{"formula": "amorphous Hf76Si19La5 oxynitride with 48% N", "xc": "ML-r2SCAN+rVV10", "remark": "a learned potential made the glass", "E [GPa]": 152}
{"formula": "amorphous (SiO₂)₀.₈₉₇(Y₂O₃)₀.₀₈₁(ZrO₂)₀.₀₂₂", "xc": "ML-r2SCAN+rVV10", "remark": "a learned potential made the glass", "E [GPa]": 69}
{"formula": "amorphous Zr₀.₄₉Hf₀.₂₂Al₀.₁₅Si₀.₁₄O₁.₁₉₄N₀.₄₈₈", "xc": "ML-r2SCAN+rVV10", "remark": "a learned potential made the glass", "E [GPa]": 146}
{"formula": "amorphous (WO₃)₀.₆₉₂(SiO₂)₀.₂₂₇(Li₂O)₀.₀₈₁", "xc": "ML-r2SCAN+rVV10", "remark": "a learned potential made the glass", "E [GPa]": 40.1}
{"formula": "amorphous W78Si13Ge9 oxide", "xc": "ML-r2SCAN+rVV10", "remark": "a learned potential made the glass", "E [GPa]": 39.4}
{"formula": "amorphous Hf₀.₇₆Si₀.₂₄O₁.₀₈₅N₀.₆₁", "xc": "ML-r2SCAN+rVV10", "remark": "a learned potential made the glass", "E [GPa]": 151}
{"formula": "amorphous Zn53Y47 oxide", "xc": "ML-r2SCAN+rVV10", "remark": "a learned potential made the glass", "E [GPa]": 98}
{"formula": "amorphous Si₀.₇Zr₀.₃O₁.₁₀₆N₀.₅₉₆", "xc": "ML-r2SCAN+rVV10", "remark": "a learned potential made the glass", "E [GPa]": 123}
{"formula": "amorphous (B₂O₃)₀.₄₃(SiO₂)₀.₄₃₈(P₂O₅)₀.₁₃₃", "xc": "ML-r2SCAN+rVV10", "remark": "a learned potential made the glass", "E [GPa]": 40.2}
{"formula": "amorphous Si67Al17Na16 oxide", "xc": "ML-r2SCAN+rVV10", "remark": "a learned potential made the glass", "E [GPa]": 64}
{"formula": "amorphous Y₁₂Si₁₆Se₇₂", "xc": "ML-r2SCAN+rVV10", "remark": "a learned potential made the glass", "E [GPa]": 17.5}
{"formula": "amorphous Fe₅₈Co₂₇Al₇B₈", "xc": "ML-r2SCAN meta-GGA", "remark": "a learned potential made the glass; the modulus is about 15% above a fully relaxed glass's", "E [GPa]": 153}
{"formula": "amorphous Mg₀.₅₃P₀.₄₇O₀.₇₆₆N₀.₆₂₆", "xc": "ML-r2SCAN+rVV10", "remark": "a learned potential made the glass", "E [GPa]": 127}
{"formula": "amorphous (In₂O₃)₀.₄₈₃(Ga₂O₃)₀.₁₈₃(MgO)₀.₂₁₇(HfO₂)₀.₁₁₇", "xc": "ML-r2SCAN+rVV10", "remark": "a learned potential made the glass", "E [GPa]": 114}
{"formula": "amorphous Si₃₄Te₂₂Se₄₄", "xc": "ML-r2SCAN+rVV10", "remark": "a learned potential made the glass", "E [GPa]": 14.1}
{"formula": "amorphous Si₂₉N₃₀H₄₁ (at.%, density 2.098 g/cm³)", "xc": "ML-r2SCAN+rVV10", "remark": "a learned potential made the glass", "E [GPa]": 80}